YbRh2Pd4 (P42/mnm), neutral Pd vacancy, Pd-rich by ML-r2SCAN → formation energy 1.19 eV